Estimates for ideal, clean interfaces

crystal  method  remark  work of separation [J m⁻²]
CaTi2O4(001)/Sr2Nb5O9(001) interface  surrogate r2SCAN+rVV10  -  1.56
RuAl(110)–KBr(001) (rock salt structure) interface  surrogate r2SCAN+rVV10  this method failed a lab check: a work of adhesion's change between two substrates  0.48
ThCu2P2(10-11)/MoO3(100) interface  surrogate r2SCAN+rVV10  -  1.25
LiGa(110)/Sn(100) interface  surrogate r2SCAN+rVV10  -  1.06
SrBi2O4(100)/Sc2Te3(001) interface  surrogate r2SCAN+rVV10  -  0.69
Pt(100)/CdO(100) interface  surrogate r2SCAN+rVV10  this method failed a lab check: work of separation  1.66
TiSi2(021) (Cmcm)/V(100) interface  surrogate r2SCAN+rVV10  -  4.36
Nb(110)/Nb3Al2C(100) interface  surrogate r2SCAN+rVV10  -  4.18
WSi2(001)/ZrRu(100) interface  surrogate r2SCAN+rVV10  -  5.45
Fe(110) on RuO2(110) (rutile structure)  surrogate r2SCAN+rVV10  this method has passed no lab check, and failed one on pairs that react  3.63
YMg(100)/Ra(110) interface  surrogate r2SCAN+rVV10  -  0.95
TaRu(101)/CaCrO4(100) interface  surrogate r2SCAN+rVV10  this method failed a lab check: work of separation  2.7